Predictions of a model fitted to DFT for materials that may not exist

LiIn3Sb2Se2 in #115; ML-r2SCAN+rVV10 shifted to the HSE06 gap; 589 nm birefringence: 0.176
MgZnS2 in P3m1; ML-r2SCAN+rVV10 shifted to the HSE06 gap; 589 nm birefringence: 0.0225
C28H32N6 in #2; ML-r2SCAN shifted to the HSE06 gap; 589 nm birefringence: 0.42
CsBeP in #62; ML-r2SCAN+rVV10 shifted to the HSE06 gap; 589 nm birefringence: 0.45
LiCsIn2S4 in #82; ML-r2SCAN shifted to the HSE06 gap; 589 nm birefringence: 0.037
C16H14Br2N2O2 in #194; ML-r2SCAN+rVV10 shifted to the HSE06 gap; 589 nm birefringence: 0.54
MnIn4I2Cl2 in P1; ML-r2SCAN+rVV10 shifted to the HSE06 gap; 589 nm birefringence: 0.72
AcMn2O5 in #55; ML-r2SCAN+U shifted to the HSE06 gap; 589 nm birefringence: 0.187
RbFeS3IBr3 in #149; ML-r2SCAN shifted to the HSE06 gap; 589 nm birefringence: 0.50
(NH4)2SrBe(SeCN)6 in #14; ML-r2SCAN+rVV10 shifted to the HSE06 gap; 589 nm birefringence: 0.36
BaCF6 in #148; ML-r2SCAN shifted to the HSE06 gap; 589 nm birefringence: 0.0197
LaPu2ZnNi4F20 in #12; ML-r2SCAN+U shifted to the HSE06 gap; 589 nm birefringence: 0.066
BiInO3 in Pnma; ML-r2SCAN+U shifted to the HSE06 gap; 589 nm birefringence: 0.048
FrNa3In2PbF14 in P-1; ML-r2SCAN shifted to the HSE06 gap; 589 nm birefringence: 0.0202
Li2Sn3Se4S in #8; ML-r2SCAN+rVV10 shifted to the HSE06 gap; 589 nm birefringence: 0.53
MoMn3O8 in #12; ML-r2SCAN+U shifted to the HSE06 gap; 589 nm birefringence: 0.50
La7H11NO4S in #2; ML-r2SCAN+rVV10 shifted to the HSE06 gap; 589 nm birefringence: 0.060
Cs3TbSn2O7 in #193; ML-r2SCAN shifted to the HSE06 gap; 589 nm birefringence: 0.0220
Ba2La2NiTe2O12 in #148; ML-r2SCAN+U shifted to the HSE06 gap; 589 nm birefringence: 0.040
GdYO2Te in #107; ML-r2SCAN shifted to the HSE06 gap; 589 nm birefringence: 0.32
Na2PdBrCl3 in Amm2; ML-r2SCAN+rVV10 shifted to the HSE06 gap; 589 nm birefringence: 0.34
Ba4FeTaO8 in #65; ML-r2SCAN+U shifted to the HSE06 gap; 589 nm birefringence: 0.0250
K2H9C10N3O in #71; ML-r2SCAN+rVV10 shifted to the HSE06 gap; 589 nm birefringence: 0.35
KErCl4 in #13; ML-r2SCAN+rVV10 shifted to the HSE06 gap; 589 nm birefringence: 0.031
Li3Ga6Sb2AsSe6 in P63mc; ML-r2SCAN+rVV10 shifted to the HSE06 gap; 589 nm birefringence: 0.139
K2NaAlO3 in #67; ML-r2SCAN shifted to the HSE06 gap; 589 nm birefringence: 0.0131
Y2TeS2 in #71; ML-r2SCAN+rVV10 shifted to the HSE06 gap; 589 nm birefringence: 0.32
TlCaIrCl6 in P312; ML-r2SCAN shifted to the HSE06 gap with spin–orbit coupling; 589 nm birefringence: 0.0196
LaIn2AlTe6 in #64; ML-r2SCAN shifted to the HSE06 gap; 589 nm birefringence: 0.39
Fr2SnS14 in #14; ML-r2SCAN+rVV10 shifted to the HSE06 gap; 589 nm birefringence: 0.230
CsCe(SO4)2 in #2; ML-r2SCAN+U shifted to the HSE06 gap; 589 nm birefringence: 0.0220
CsPbF6 in P-1; ML-r2SCAN+U shifted to the HSE06 gap; 589 nm birefringence: 0.091